# Predictions of a model fitted to DFT for possibly hypothetical materials

With ML-r²SCAN, we obtain for Cu1 La4 Nb3 (Pmmm) a G-modulus of 19.2 GPa.